Estimates, from a fitted model

ML-estimated thermal conductivity [W/(m K)]:
EuSm2O4 (space group I-43d) is 2.28
La0.9In0.1AlO3 is 5.7
LiErPO4F is 2.18
potassium zinc tin arsenide K2Zn5Sn3As8 is 1.21
Ge3RuP4 is 9.5
Sn3MnP4 (space group I-42m) is 4.73
potassium gold sulfide K2Au2S3 is 0.94
KAg5Te3 is 0.210